These calculated values have been blurred a little, so none is exact.

Within the approximate r2SCAN+rVV10 approximation, the work of separation per unit area for AlB2-type ThNi₂(101̄1) on top of orthorhombic CrB(010) takes the value about 3.77 J/m2.
For Fm-3m Al(100) on Pmmn CuTe(001), the work of separation per unit area at the approximate r2SCAN+rVV10 level of theory is about 0.44 J/m2.
As for tetragonal NbPd₃(101) on top of orthorhombic GeAsSe(001) (remark: this method failed a lab check: work of separation), the work of separation per unit area with approximate r2SCAN+rVV10 comes out at about 2.34 J/m2.
Within approximate r2SCAN+rVV10, the work of separation per unit area for hexagonal VB₂(101̄1) on top of orthorhombic RuB₂(100) comes to 3.97 J/m2.
Next is monoclinic Ir₄Si₅(100) on top of rhombohedral RbSmO₂(0001) (remark: this method failed a lab check: work of separation), where approximate r2SCAN+rVV10 puts the work of separation per unit area at 0.88 J/m2.
Method: approximate r2SCAN+rVV10; property: work of separation per unit area; structure: Cmcm ScGe2(010) on P63/m Si3N4(10-10) (remark: this method failed a lab check: work of separation); value: about 1.88 J/m2.
For P63mc MoN(10-10) on Pm-3m TmTl(100), the work of separation per unit area expected from approximate r2SCAN+rVV10 is 3.33 J/m2.
Approximate r2SCAN+rVV10 puts the work of separation per unit area for Pm-3m Sc3InN(100) on Pm-3n V3Sn(100) at about 2.66 J/m2.
Here the work of separation per unit area for tetragonal TiAl₃(112) on top of orthorhombic AlInN₂(010) [wurtzite (10-10)] (remark: this method failed a lab check: work of separation) is given by approximate r2SCAN+rVV10 as about 2.00 J/m2.
Question: For CuZn(110) on Mo-ended Mo3Si(110) (A15 structure), what is the interface separation energy in approximate r2SCAN+rVV10? Answer: 4.48 J/m2.
With the approximate r2SCAN+rVV10 functional, the work of separation per unit area for cubic Co₂MnGa(110) on top of cubic LaPt₂(110) works out to about 3.4 J/m2.
Here the interface separation energy for Al(111) on ZrO2(001) (tetragonal zirconia structure) (remark: this method failed its lab check) is given by approximate r2SCAN+rVV10 as about 1.57 J/m2.
The approximate r2SCAN+rVV10 result for the work of separation per unit area of R-3m RbYS2(11-20) on I4/mmm Sr2ZnN2(001) is 0.61 J/m2.
Note on tetragonal Bi₂O₂Te(103) on top of trigonal BaMg₂P₂(0001): work of separation per unit area with approximate r2SCAN+rVV10 is about 1.33 J/m2.
For the work of separation per unit area for I4/mmm Ca4As2O(001) on Fd-3m MgSc2S4(100), the approximate r2SCAN+rVV10 value is about 1.25 J/m2.
The table lists the approximate r2SCAN+rVV10 interface separation energy for the Al₂O₃(0001) (corundum structure)–Ni(111) interface (remark: this method failed a lab check: a work of adhesion's change between two substrates) as 1.3 J/m2.
At the approximate r2SCAN+rVV10 level, the work of separation per unit area for F-43m BN(110) on Pbam PbZrO3(100) is about 0.36 J/m2.
